Machine-learning estimates, not calculations

We ran surrogate r2SCAN+rVV10 on Pnma Nb2C(100) on P6/mmm ZrB2(10-11) and found that its work of separation is 3.2 J/m².

When TiH2 (101) on top of Ba3SnO (100) is calculated with surrogate r2SCAN+rVV10, the work of separation is 1.1 J/m².